# Output of a DFT surrogate for known or invented materials

With ML-DFT (r2SCAN), we obtain for Co₂Ni₃La in #123 an RMS Fermi velocity of 3.07 ×10⁵ m/s.
Calculations on the junction between Al₀.₆₂₅In₀.₃₇₅P and ZnTe₀.₁₈₇₅Se₀.₈₁₂₅, (001) orientation, at the in-plane lattice constant of Zn₀.₇₅Cd₀.₂₅Se with ML-HSE06 with spin–orbit coupling yield a predicted energy gap of In₀.₃₇₅Al₀.₆₂₅P of 2.01 eV.
Calculations on CdO₂ (cadmium peroxide) in #205 with ML-DFT (r2SCAN) yield a hole DOS mass mdh of 3.46 m₀.
With ML-r²SCAN+rVV10, we obtain for Y₅SbS₄ in #12 a Young's modulus E of 126 GPa.
Calculations on Ta₂Mn₃Ag₉Ge₄ in #12 with ML-DFT (r2SCAN) yield a 550 nm reflectance of 55.8 %.
Calculations on B vacancy in Ra6SrZr(BO3)6 in R-3 with ML-hybrid DFT (HSE06) (remark: further charges may be stable) yield a charge-state transition level (0/+) under the CBM of 4.25 eV.
With ML-r²SCAN+rVV10, we obtain for Cu₂MoS₄ (copper(I) tetrathiomolybdate) in #121 an effective mass of electrons along the crystallographic c axis of 1.93 m₀.
Calculations on P₈H₁₁F₂NPtSe in #2 with ML-r²SCAN+rVV10 yield an E_coh of 3.32 eV/atom.
With ML-DFT (r2SCAN), we obtain for LaZn₂Ga₂ in #163 a ν of 0.238.
Calculations on Ba₂PdGaSi₂ in #187 with ML-r²SCAN+rVV10 yield an imaginary part of the dielectric constant due to interband transitions at 1.5 eV of 14.1.
With ML-r²SCAN+U, we obtain for FeP₃O₉ (iron(III) metaphosphate) in #2 (T/K = 300) a coherences' conductivity κC as a percentage of total lattice thermal conductivity of 15.7.
Calculations on In4Co6Ni10Te3Pd4 in C2/m with ML-DFT (r2SCAN) yield an E_coh of 4.07 eV/atom.